Properties predicted by machine learning for known or invented materials (not first-principles results).

With ML-HSE06 hybrid DFT, we obtain for Tl2La2Ge3O10 (space group I4/mmm) a predicted band gap of 3.3 eV. With ML-DD-r²SCANH with spin-orbit coupling, we obtain for Ba₂Zn₂BrF₇ (space group P2₁/m, no. 11) a predicted band gap of 7.8 eV. Calculations on KHfS₂F (space group P2₁/m, no. 11) with ML-HSE06 hybrid DFT yield a predicted band gap of 2.8 eV. Calculations on Ca₅Ti₂N₆ (space group P1̄, no. 2) with ML-HSE06 hybrid DFT yield a predicted band gap of 3.0 eV. With ML-HSE06 hybrid DFT, we obtain for Co₃CrN₄ (space group I4̄2m, no. 121) a predicted band gap of 0.0 eV. Calculations on TaNb₂Fe₂Ni₄Te₉ (space group C2, no. 5) with ML-HSE06 hybrid DFT yield a predicted band gap of 0.1 eV. With ML-HSE06 hybrid DFT, we obtain for CuNb₂Se₄ (space group P3m1, no. 156) a predicted band gap of 0.0 eV. Calculations on Al8Hg2SbTe2As7 (space group R-3m) with ML-HSE06 hybrid DFT yield a predicted band gap of 0.8 eV. Calculations on Ba₂CaWN₄ (space group Pmmn, no. 59) with ML-HSE06 hybrid DFT yield a predicted band gap of 2.7 eV. Calculations on FeSi₉ (space group I4̄, no. 82) with ML-GW (G0W0 from r²SCAN) yield a predicted band gap of 0.9 eV. Calculations on C₁₃Li₁₉BrO₃ (space group P2₁, no. 4) with ML-HSE06 hybrid DFT yield a predicted band gap of 3.1 eV. Calculations on Cs₂Th₂O₅ (space group Cmce, no. 64) with ML-HSE06 hybrid DFT yield a predicted band gap of 4.4 eV.